ML estimates for materials that may not exist (not calculations).

[ML-r²SCAN+rVV10 with HSE06 band edges] 1L-HfS2 on an Au (100) electrode (remark: this method failed a lab check): E_c − E_F at the interface = 0.3 eV
[ML-r²SCAN+rVV10 with HSE06 band edges] monolayer Sb2Te3 on MoSi2(110) (remark: this method failed a lab check): E_c − E_F at the interface = -0.2 eV
[ML-r²SCAN+rVV10 with HSE06 band edges] 1L-MoSe2 on an IrTe2 electrode (remark: this method failed a lab check): E_c − E_F at the interface = 1.0 eV
[ML-r²SCAN+rVV10 with HSE06 band edges] monolayer WSSe (Se side down) on Rh(111) (remark: this method failed a lab check): E_c − E_F at the interface = 1.1 eV